# ML estimates for known or invented materials (not simulated directly)

With ML-DFT (r2SCAN), we obtain for Ni3Sc/a-Al2O3 (remark: a learned potential made the glass; this method failed a lab check) a WF_eff of 3.97 eV.
Calculations on monoclinic In2ScRbBr6 (space group C2/c, no. 15) with ML-r²SCAN and r²SCAN+rVV10 yield a static dielectric constant κ of 14.1.
With ML-DFT (PBEsol), we obtain for Sc4Mg3Al (space group R-3m) an estimated energy band gap of 0.00 eV.
Calculations on O-terminated diamond (110) contacted by Ti3Sb with ML-r²SCAN with HSE06 band edges (remark: this method failed a lab check) yield an n-SBH of 3.12 eV.
With ML-DFT (PBEsol), we obtain for tetragonal Mg4Ti9Si3 (space group I-42m, no. 121) a bulk modulus B0 of 100 GPa.
With ML-DFT (r2SCAN), we obtain for rhombohedral Zr7Cd2O16 (space group R-3, no. 148) an orientation-averaged linear expansion coefficient α(300 K) of 7.6 10⁻⁶/K.
Calculations on a-La24.7Si12.7O62.5 with ML-hybrid DFT (HSE06) (remark: a learned potential made the glass) yield an estimated Eg including tail states of 5.41 eV.
With ML-DFT (r2SCAN), we obtain for tetragonal TiSbPt2 (space group P4/mmm, no. 123) a shear modulus of elasticity of 43.5 GPa.
Calculations on monoclinic La2LiAsO6 (space group P21/c, no. 14) (temperature: 300 K) with ML-DFT (r2SCAN) yield a lattice thermal conductivity κ_pure of isotopically pure material of 3.3 W/mK.
With ML-r²SCAN+rVV10, we obtain for 2L-Ta2Te3 (remark: this method failed a lab check) a W_sep of 0.352 J m-2.
With ML-r²SCAN+D4, we obtain for orthorhombic ordered Cs0.25Li0.75Cl (space group Cmcm, no. 63) a shear modulus of elasticity of 9.9 GPa.
Calculations on Nb2AlC on Ge(111) with ML-r²SCAN with HSE06 band edges (remark: this method failed a lab check) yield an n-SBH of 0.48 eV.